Machine-learning estimates, not calculations

{"compound": "interface between calcium(001) and β-gallia-structured alumina(100)", "method": "ML-estimated r2SCAN+rVV10", "remark": "this method failed a lab check: a work of adhesion's change between two substrates", "reversible work per unit area to separate the interface into two free surfaces [J m⁻²]": 0.44}
{"compound": "NbIr(101) on top of zinc telluride (111)A", "method": "ML-estimated r2SCAN+rVV10", "remark": "this method failed a lab check: work of separation", "work per unit area to separate the interface into two free surfaces [J m⁻²]": 1.68}
{"compound": "interface between lead(001) and Co-terminated cobalt monosilicide (111)", "method": "ML-estimated r2SCAN+rVV10", "remark": "this method has passed no lab check, and failed one on pairs that react", "reversible work per unit area to separate the interface into two free surfaces [J m⁻²]": 1.56}
{"compound": "Cu3Al(100) on top of nickel titanate (0001)", "method": "ML-estimated r2SCAN+rVV10", "remark": "this method failed a lab check: work of separation", "work per unit area to separate the interface into two free surfaces [J m⁻²]": 1.92}
{"compound": "tantalum diboride (10-12) on top of strontium sulfide (100)", "method": "ML-estimated r2SCAN+rVV10", "remark": "this method failed a lab check: work of separation", "work per unit area to separate the interface into two free surfaces [J m⁻²]": 1.37}
{"compound": "ruthenium diselenide (100) on top of hexagonal molybdenum ditelluride (0001)", "method": "ML-estimated r2SCAN+rVV10", "work per unit area to separate the interface into two free surfaces [J m⁻²]": 0.38}
{"compound": "MnIr(110) on top of bismuth oxytelluride (101)", "method": "ML-estimated r2SCAN+rVV10", "remark": "this method failed a lab check: work of separation", "work per unit area to separate the interface into two free surfaces [J m⁻²]": 1.84}
{"compound": "cubic tantalum nitride (100) on top of CZTSe(001)", "method": "ML-estimated r2SCAN+rVV10", "remark": "this method failed a lab check: work of separation", "work per unit area to separate the interface into two free surfaces [J m⁻²]": 1.72}